# Surrogate-model predictions for real and hypothetical materials (not first-principles results)

* β-Al1.25In0.25Ga0.5O3/β-Al1.5Ga0.5O3 on β-Ga2O3(001): an ML model of a dielectric-dependent hybrid with spin–orbit coupling (remark: this method failed a lab check) conduction-band offset (second layer minus the first layer) 0.6 eV
* SiSe2 in P21/c, Mn on Si's site: ML-r2SCAN+rVV10 with HSE06 band edges (remark: further charges may be stable) (0/-1) CTL above the VBM 1.3 eV
* Hf3ScN2 in C2/m, No. 12: ML-r2SCAN meta-GGA electrical resistivity at 300 K 71 μΩ·cm
* Ba4LiTi3Mn3AsO18 in P1: ML-r2SCAN meta-GGA electronic dielectric permittivity ε_el (r2SCAN meta-GGA) 5.1
* I4/m Ti5Se4 (100)/F-43m AlAs (110) interface: ML-r2SCAN+rVV10 (remark: this method failed a lab check) W_sep 0.5 J/m^2
* interface of GaAs1−xSbx (x = 0.6875) with HgxCd1−xS (x = 0.25), (001) orientation, at the in-plane lattice constant of InP: ML-HSE06 with spin–orbit coupling (remark: this method failed a lab check) valence-band offset (first layer minus the second layer) 1.6 eV
* Be5Te3Se2 in I-4m2, interstitial Be: ML-DD-RSH-CAM (remark: further charges may be stable) (+1/0) CTL above the VBM 2.1 eV
* ScYO3 in C2, No. 5: ML-HSE06 hybrid DFT ε_∞ 3.7
* a-Al2O3–Li2O–B2O3–P2O5 (40 mol% Al2O3, 27 mol% Li2O, 21 mol% B2O3, 12 mol% P2O5): ML-r2SCAN+rVV10 (remark: a learned potential made the glass) modulus of elasticity 79 GPa
* TiHfVO5 in C2/c: ML-HSE06 hybrid DFT ε_∞ 5.1
* La4Ti5S3O24 in P1, No. 1: ML-r2SCANh (remark: without LO-TO splitting) highest optical phonon frequency at Γ 1110 1/cm
* Ca2In2O5 in Cc, No. 9: ML-r2SCAN meta-GGA m_h* 1.9 mₑ
* KAs4O6(N3) in P6/mmm, interstitial N, in the growth that favours it most: ML-r2SCAN with HSE06 band edges (remark: further charges may be stable) defect formation energy E^f for a mid-gap Fermi level 3.5 eV
* NbMo on amorphous Al2O3: ML-r2SCAN meta-GGA (remark: a learned potential made the glass) unrelaxed W_sep 2.5 J/m^2
* B30H22Ga6 in P-1: ML-r2SCAN+rVV10 ΔE_f 0.0 eV/atom
* Li9Mn10O20 in P41212: ML-r2SCAN+U estimated band gap 1.5 eV
* P63/mmc Ti3Al (0001)/Fd-3m LaMg2 (110) interface: ML-r2SCAN+rVV10 (remark: this method failed a lab check) W_sep 2.5 J/m^2
* Na (110)/ZrSiO4 (100): ML-r2SCAN+rVV10 (remark: this method failed a lab check) W_sep 0.7 J/m^2
* Cu (111)/MgGa2O4 (001): ML-r2SCAN+rVV10 (remark: this method failed a lab check) W_sep 0.8 J/m^2
* AgCu3S2 in Ibam: ML-r2SCAN+rVV10 bulk modulus B_0 54 GPa
* Al3Co3Os3W in P21, (010) surface: ML-r2SCAN meta-GGA work function 4.9 eV
* (1 1 2) Th3Mg2S3 surface in I4/mmm, No. 139: ML-r2SCAN+rVV10 work function 3.0 eV
* Sc3CoC4 on a BP (110) substrate: ML-r2SCAN meta-GGA energy per unit interface area 0.6 J/m^2
* Tl2CuVS4 in Fddd, No. 70, vanadium-on-copper antisite defect, optimal growth conditions for forming the defect: ML-r2SCAN+rVV10 with HSE06 band edges (remark: further charges may be stable) defect formation energy E^f for a mid-gap Fermi level 1.1 eV